Machine-learned estimates follow: all values approximate what the named method would give, and none is a calculation or measurement. Some random noise has been added.

The association energy (energy cost of separating the pair) for neutral pair from neutral constituents that ML-estimated HSE06 hybrid DFT assigns to In on C's site next to interstitial vanadium in C (Fd-3m) is 5.4 eV.
When the first-neighbour pair formed by the Bi_Mo substitutional defect and N occupying one Se site in ML MoSe$_2$ (remark: all defects neutral) is treated with ML-estimated HSE06 hybrid DFT, the binding energy is 0.9 eV.
In the case of a pair made of a N interstitial defect and a vanadium interstitial defect in CuAu-I ordered In$_{0.5}$Ga$_{0.5}$As (ordered alloy phase), the complex binding energy (> 0 is attractive) for neutral defects from ML-estimated HSE06 hybrid DFT is 3.2 eV.
The table lists the ML-estimated HSE06 hybrid DFT E_bind for neutral pair from neutral constituents (positive means attraction) for a nearest-neighbor Cl_i–v_La pair in rhombohedral LaAlO3 (R-3c) as about 4.3 eV.
The ML-estimated HSE06 hybrid DFT value of the association energy for neutral pair from neutral constituents (energy released on pairing) for a nearest-neighbor Sb_Te–O_i pair in ZnTe is about 1.21 eV.
What does ML-estimated HSE06 hybrid DFT give for the binding energy (positive if they attract) (between neutral defects) of a vacancy of Si next to Ni on Zr's site in ZrSiO4 (I41/amd)? 3.2 eV.
At the ML-estimated HSE06 hybrid DFT level, the binding energy (positive if they attract) (between neutral defects) for a Cl dopant on an O site neighboring a vanadium interstitial defect in rutile titanium(IV) oxide is -0.70 eV.
Using ML-estimated HSE06 hybrid DFT, we find that the binding energy for neutral pair from neutral constituents (energy cost of separating the pair) for the (Pt_{N}–Na_{Si}) defect complex in disilicon dinitride oxide (Cmc2₁, No. 36) is 5.5 eV.
For a defect pair of Na at the Hf position and Nb at the Hf position in hafnium dioxide (Pca2_1), we find the ML-estimated HSE06 hybrid DFT binding energy of the complex (positive means attraction) for neutral pair from neutral constituents to be about 4.92 eV.
The ML-estimated HSE06 hybrid DFT result for the binding energy (positive if they attract) (between neutral defects) of the Li_Zr–V_O center in monoclinic ZrO2 (P21/c, #14) is about 6.96 eV.
